Surrogate-model predictions

| Crystal | Functional | Remark | Work of separation [J/m²] |
|---|---|---|---|
| iron (110)/orthorhombic perovskite-type lanthanum gallate (120) stack | estimated r2SCAN+rVV10 | this method failed a lab check: a work of adhesion's change between two substrates | 1.65 |
| cubic Co$_2$MnSi (111)/antifluorite sodium oxide (111) | estimated r2SCAN+rVV10 | this method failed a lab check: work of separation | 1.78 |
| antimony (0001)/α-MoB-type tungsten monoboride (110) stack | estimated r2SCAN+rVV10 | this method has passed no lab check, and failed one on pairs that react | 1.04 |
| cubic ZrRu (110)/antiperovskite Sr$_3$BiN (110) | estimated r2SCAN+rVV10 | this method failed a lab check: work of separation | 1.07 |
| P4/mbm YB4(001) on P63mc CdS(11-20) | estimated r2SCAN+rVV10 | this method failed a lab check: work of separation | 2.14 |
| Fd-3m Bi2Sn2O7(110) on Pm-3m K3AuO(110) | estimated r2SCAN+rVV10 | - | 0.93 |
| trigonal V$_6$C$_5$ (0001)/hexagonal strontium (0001) | estimated r2SCAN+rVV10 | - | 2.57 |
| cubic tantalum nitride (100)/tetragonal calcium hydride iodide (001) | estimated r2SCAN+rVV10 | this method failed a lab check: work of separation | 0.43 |
| sodium (110)/rhombohedral oxyfluoride-type yttrium oxyfluoride (0001) stack | estimated r2SCAN+rVV10 | this method failed a lab check: a work of adhesion's change between two substrates | 0.46 |
| monoclinic Hf$_2$Te (001)/hexagonal silicon nitride (10$\bar{1}$0) | estimated r2SCAN+rVV10 | this method failed a lab check: work of separation | 1.95 |
| orthorhombic ruthenium diboride (001)/hexagonal palladium silicide (10$\bar{1}$0) | estimated r2SCAN+rVV10 | - | 4.04 |
| δ-NbN (100)/orthorhombic copper germanide (001) | estimated r2SCAN+rVV10 | - | 1.67 |
| Au(111) on ZrN(110) (rock salt structure) | estimated r2SCAN+rVV10 | this method has passed no lab check, and failed one on pairs that react | 2.88 |
| tetragonal Ga$_2$AsP (001) [zincblende (100)]/cubic germanium (100) | estimated r2SCAN+rVV10 | - | 1.14 |
| monoclinic Ga$_4$GeO$_8$ (20$\bar{1}$)/tetragonal Sm$_2$O$_2$Te (103) | estimated r2SCAN+rVV10 | - | 0.9 |
| tetragonal Ta$_4$N$_5$ (001)/tetragonal dizirconium silicide (001) | estimated r2SCAN+rVV10 | - | 3.98 |